two-layer YSe2Cl2 slab | ML-r2SCAN+rVV10 (remark: this method failed a lab check) | work of separation: 0.22 J/m²
largely disordered AlAu on amorphous ZrO2 | ML-DFT-r2SCAN (remark: a learned potential made the glass) | unrelaxed interfacial separation energy per unit area: 2.3 J/m²
Sr2MgN2 [I4/mmm], neutral N-site vacancy, N-rich | ML-DFT-r2SCAN | formation energy E_f: 1.8 eV
KErS2(10-11) [R-3m]/TaAs2(20-1) [C2/m] stack | ML-r2SCAN+rVV10 (remark: this method failed a lab check) | work of separation: 0.6 J/m²
Hf3Si2(100) [P4/mbm]/AlInN2(010) [Pmc2_1] [wurtzite (10-10)] | ML-r2SCAN+rVV10 with HSE06 band edges (remark: this method failed a lab check) | electron injection barrier: 0.4 eV
(100)-oriented SrLa2TiO6 surface [P2_1/c] | ML-DFT-r2SCAN | E_vac − E_VBM: 5.0 eV
BaLi2O4 [I4_1/a] | ML-DFT-r2SCAN (remark: without LO-TO splitting) | highest Γ-point phonon frequency: 880 1/cm
Na2Mg3BeIn2S8 [P-4] | ML-r2SCAN+rVV10 | modulus of rigidity: 17 GPa